Estimates, from a fitted model

# ML-estimated highest optical mode frequency [cm^-1]; ML-estimated enthalpy of formation from the elements [eV per atom]
La2S4O15 1300, -2.3
SrS0.4O0.6 (space group Fm-3m) 320, -2.8
rubidium tetrafluoridobromate(III) (RbBrF4) 540, -1.7
KLaP4O12 1200, -2.8
Tl2FeS4 420, -0.38
TaSbCr2O8 860, -2.4
Br3Cl3CsCuEu 320, -1.7
Pt4Nb2O9 770, -1.5
Nd4Si2Se3O19 980, -2.6
Y5Hf3N8 550, -2.0
ZnIn2SeS3 340, -0.80
ErGeTe 200, -1.1